Estimates for ideal, clean interfaces

{"compound": "film of PtP2(100) [Pa-3] on Sb2Se3(100) [Pnma]", "method": "surrogate r²SCAN+rVV10", "work of separation [J m-2]": 0.67}
{"compound": "film of V3Ge(100) [Pm-3n] on NaF(100) [Fm-3m]", "method": "surrogate r²SCAN+rVV10", "remark": "this method failed a lab check: work of separation", "work of separation [J m-2]": 0.91}
{"compound": "film of ZnSb2O6(100) [P42/mnm] on TeO2(101) [P41212]", "method": "surrogate r²SCAN+rVV10", "work of separation [J m-2]": 0.91}
{"compound": "Pm-3n Nb3Au(100) on I4/m Hf5Te4(100)", "method": "surrogate r²SCAN+rVV10", "work of separation [J m-2]": 1.73}